monoclinic Sc6Bi2Sb3Se (space group C2/m) by ML-r²SCAN+rVV10 -> plasma frequency 2.97 eV
cubic VNi4Au (space group F-43m) by ML-DFT (r2SCAN) -> plasma frequency 2.96 eV
tetragonal Zr2Si2SbTe (space group P4mm) by ML-DFT (r2SCAN) -> plasma frequency 3.70 eV
monoclinic V2Al3 (space group C2/m) by ML-r²SCAN, from the Fermi surface -> mean plasma frequency 2.56 eV
monoclinic Y4Ir5Al (space group C2/c) by ML-DFT (r2SCAN) -> plasma frequency 2.66 eV
orthorhombic CaIrSi2 (space group Cmcm) by ML-DFT (r2SCAN) -> plasma frequency 4.77 eV
InW4O12 (space group Fmmm) by ML-r²SCAN+U -> plasma frequency 3.27 eV
trigonal Er5Ga4 (space group P3121) by ML-DFT (r2SCAN) -> plasma frequency 1.62 eV
Ti2WZn (space group Fm-3m) by ML-DFT (r2SCAN) -> plasma frequency 4.48 eV
monoclinic BaAg11Al (space group C2/m) by ML-DFT (r2SCAN) -> plasma frequency 4.77 eV
orthorhombic Sr3Rh2Ga9 (space group Immm) by ML-DFT (r2SCAN) -> plasma frequency 3.29 eV
rhombohedral La2CaCu2Ga2 (space group R-3m) by ML-DFT (r2SCAN) -> plasma frequency 2.80 eV
hexagonal TiTaInC (space group P-6m2) by ML-DFT (r2SCAN) -> plasma frequency 3.20 eV
Hf2NiBi4 (space group P-4m2) by ML-r²SCAN+rVV10 -> plasma frequency 4.16 eV
monoclinic Mg3Fe3Ag9Pt2W24 (space group Pm) by ML-DFT (r2SCAN) -> plasma frequency 2.74 eV
Ca4SiO2 (space group P4/mmm) by ML-DFT (r2SCAN) -> plasma frequency 1.02 eV
rhombohedral Ag8BiSe6 (space group R-3) by ML-DFT (r2SCAN) -> plasma frequency 1.88 eV
tetragonal Ca3Gd2Si4As3Pd5 (space group P-42m) by ML-DFT (r2SCAN) -> plasma frequency 3.26 eV
tetragonal Y2Zn7Al (space group P-4m2) by ML-DFT (r2SCAN) -> plasma frequency 5.90 eV
Y3SnS6 (space group I4/mmm) by ML-DFT (r2SCAN) -> plasma frequency 2.25 eV
tetragonal Eu2ReMoH4Ir (space group I4/mmm) by ML-DFT (r2SCAN) -> plasma frequency 2.58 eV
monoclinic Pt2S2Se (space group C2/m) by ML-r²SCAN+rVV10 -> plasma frequency 1.89 eV
monoclinic Ra2Hf7Ti2Sb2As4 (space group P2/m) by ML-DFT (r2SCAN) -> plasma frequency 2.40 eV
orthorhombic Hf5Au (space group Pmc21) by ML-DFT (r2SCAN) -> plasma frequency 2.57 eV